| formula | symmetry | functional | result |
|---|---|---|---|
| Si (100) (Fd-3m) covered by LiPd (10-11) (P-6m2), coincidence cell 3 | - | ML-r²SCAN+rVV10 | shortest film–substrate distance 2.3 Å |
| AcMnVO6 | P312 | ML-r²SCAN+U | estimated minimum direct band gap 2.0 eV |
| Zr2Pd5Pt5 | C2/m | ML-DFT-r2SCAN | free-carrier plasma energy without interband screening 3.5 eV |
| tetragonal RuV2Ti2 | I4/mmm | ML-DFT-r2SCAN | resistivity–mean free path product (ρλ) 15 ×10⁻¹⁶ Ω m² |